Estimated by a model fitted to DFT

{"formula": "InAs (110) (F-43m)/Ba2ZrO4 (001) (I4/mmm) stack", "xc": "ML-r²SCAN+rVV10", "W_sep [J/m^2]": 0.6}
{"formula": "W (110) (Im-3m)/Ni3Sn4 (001) (C2/m) stack", "xc": "ML-r²SCAN+rVV10", "W_sep [J/m^2]": 3.5}